1. Na2Rh12P7 in P-6: ML-r²SCAN estimated band gap 0.0 eV
2. K2SiTe5 in I4/mcm: ML-r²SCAN static dielectric constant 18
3. HfCoNi3Rh6 in C2/m: ML-r2SCAN, quasi-harmonic to first order mean linear thermal expansion at 300 K by r2SCAN 10 10⁻⁶/K
4. Ca4SiTe2 in Pmm2: ML-r2SCAN, without spin-orbit coupling, over all directions mean electron effective mass 0.6 m_e
5. rhombohedral CuCrO2(1-102) grown on tetragonal Ba2ZrO4(110), lattice match 3: ML-r2SCAN+rVV10 (remark: this method failed a lab check) work of separation 1.4 J/m²
6. ScSnO2(10-14) slab in R-3m: ML-r²SCAN adsorption energy of NH3 by r2SCAN -0.9 eV
7. tetragonal MoO2(101) grown on orthorhombic HfSi(110): ML-r2SCAN+rVV10 (remark: this method failed a lab check) work of separation 2.6 J/m²
8. VNi4Pt in F-43m: ML-r²SCAN formation energy -0.2 eV/atom